Machine-learning estimates for known or invented materials (not simulated directly)

Compound & Symmetry & Method & Result \\
\hline
Li$_{6}$Hg$_{3}$In & P2$_{1}$/m & ML-r2SCAN meta-GGA & optical absorption per unit volume of a small spherical particle in water between 700 and 1350 nm 3.63 μm²/μm³ \\
Y$_{3}$CoMg$_{3}$Ge$_{2}$ & P$\bar{6}$2m & ML-r2SCAN meta-GGA & modulus of elasticity 127 GPa \\